crystal	theory	interface energy [J/m²]
InAlP₂(110)–YPt₃ interface	ML-r²SCAN	0.06